Estimates for ideal, clean interfaces

trigonal SiO2(10-11) covered by monoclinic ZnWO4(010)
functional: ML-predicted r2SCAN+rVV10
work of separation W_sep: 1.64 J/m2

rhombohedral MgPSe3(0001) covered by orthorhombic PtF4(100)
functional: ML-predicted r2SCAN+rVV10
work of separation W_sep: 0.35 J/m2